In place of calculations or measurements, all entries below give a machine-learned model's estimate of what the named method would yield. Some random noise has been added.

The table lists the ML-r²SCAN+rVV10 relaxed film-substrate work of separation for the Ca(001)/aluminium diboride-structured ScB$_{2}$(10-11) stack with 2.4 atoms of H per square nanometre between the layers (remark: this method has passed no lab check, and failed one on pairs that react) as about 1.5 J/m^2.
Within ML-HSE06, the total binding energy (fully separated minus clustered, neutral charge states throughout) for a vacancy whose nearest neighbours include two C and one Zn in diamond cubic Si (Fd-3m) comes to about 2.5 eV.
According to ML-r2SCAN, the interfacial work of separation (both surfaces relaxed, impurity retained by the one that binds it more strongly) for the interface between Ag(111) and sinoite-structured Si$_{2}$N$_{2}$O(010) containing Zr at a dose of 8.1e14 cm^-2 (remark: not checked against measurements) equals 1.9 J/m^2.
The value we adopt for the ML-r2SCAN interfacial dopant segregation energy of an interstitial S atom at the buried interface of Mo$_{3}$Ge-covered Si(110) (remark: an idealized interface) is -1.44 eV.
According to ML-r2SCAN, the interfacial work of separation (both surfaces relaxed, impurity retained by the one that binds it more strongly) for the Zn(0001)/orthorhombic perovskite-structured LaScO$_{3}$(100) stack with B at a dose of 7.3e14 cm^-2 between the layers (remark: not checked against measurements) equals 0.6 J/m^2.
The entry for a complex of vanadium incorporated on the La sublattice and Pt in an interstitial position in A-La2O3 records the ML-HSE06 Eb (energy cost of separating the pair) for neutral defects as 2.0 eV.
We report the ML-r²SCAN+rVV10 film-substrate work of separation (including relaxation, with the impurity remaining on the surface where it is more stable) for the Cu(111)/orthorhombic perovskite-structured LaGaO$_{3}$(100) junction incorporating 10.1 F atoms per square nanometre (remark: this method failed a lab check: a work of adhesion's change between two substrates) as 1.60 J/m^2.
Property: association energy for neutral defects (energy cost of separating the pair); system: the Cu_In-Cd_In associate in CuAu-I ordered In0.5Ga0.5As (P-4m2, compositionally ordered alloy); ML-HSE06 value: 0.3 eV.
